Surrogate-model predictions for materials that may not exist (not first-principles results)

ML-r2SCAN meta-GGA run on La6Al10Zn4NiAg3 [P4/mmm] finished: longitudinal sound velocity = 4.76 km s⁻¹
ML-r2SCAN meta-GGA run on Fe3Ni [P2/m] finished: unscreened free-electron (Drude) plasma energy = 6.76 eV